* a-Se0.46Sb0.32Si0.12As0.1: ML-r2SCAN+D3 (remark: a learned potential made the glass) predicted Eg (without band tails) 1.5 eV
* a-Te0.58Ge0.26Se0.11Sb0.05: ML-HSE06 hybrid DFT (remark: a learned potential made the glass) predicted Eg (without band tails) 1.3 eV
* a-Se0.51As0.35Si0.14: ML-HSE06 hybrid DFT (remark: a learned potential made the glass) predicted Eg (without band tails) 2.4 eV
* a-Se0.31Te0.27Si0.26Sb0.16: ML-r2SCAN+D3 (remark: a learned potential made the glass) predicted Eg (without band tails) 1.6 eV